Q: What does ML-r2SCAN give for VRhPd [Cmc21]?
A: The Young's modulus is 207 GPa.